Machine-learning estimates, not calculations

{"formula": "Na(110)/Sb₂O₃(100) stack", "xc": "ML-estimated r2SCAN+rVV10", "remark": "this method failed a lab check: a work of adhesion's change between two substrates", "work of separation [J/m2]": 0.42}
{"formula": "cubic LaZn(110) on top of monoclinic Ta₆S(101̄)", "xc": "ML-estimated r2SCAN+rVV10", "work of separation [J/m2]": 2.63}
{"formula": "Pmmn Ag3Sn(001) on R-3m LiRhO2(10-14)", "xc": "ML-estimated r2SCAN+rVV10", "remark": "this method failed a lab check: work of separation", "work of separation [J/m2]": 1.49}
{"formula": "tetragonal CoPt(001) on top of cubic BaNbO₃(100)", "xc": "ML-estimated r2SCAN+rVV10", "work of separation [J/m2]": 2.69}
{"formula": "tetragonal Mo₅Si₃(100) on top of cubic ScN(100)", "xc": "ML-estimated r2SCAN+rVV10", "remark": "this method failed a lab check: work of separation", "work of separation [J/m2]": 2.16}
{"formula": "tetragonal ZnSnAs₂(101) on top of rhombohedral Al₄C₃(0001)", "xc": "ML-estimated r2SCAN+rVV10", "work of separation [J/m2]": 0.47}
{"formula": "hexagonal WSe₂(0001) on top of rhombohedral KLaO₂(0001)", "xc": "ML-estimated r2SCAN+rVV10", "work of separation [J/m2]": 0.23}
{"formula": "cubic V₃Sn(110) on top of tetragonal CoPt(100)", "xc": "ML-estimated r2SCAN+rVV10", "work of separation [J/m2]": 5.6}